Nb2Fe6Ru (P4322, tetragonal), (001) slab by ML-r2SCAN+D4 → work function 4.2 eV
BL NiSSe by ML-r2SCAN+rVV10 (remark: this method failed a lab check) → work of separation 0.47 J/m²
In0.0625Al0.9375As0.25Sb0.75/GaSb heterostructure, (001) orientation, at the in-plane lattice constant of GaSb by ML-HSE06 with spin–orbit coupling (remark: this method failed a lab check) → hole barrier from the first layer into the second -0.5 eV
CaAl2ThO6 (Pmc21, orthorhombic), at 300 K by ML-r2SCAN+U → isotopically pure lattice thermal conductivity 7 W/(m K)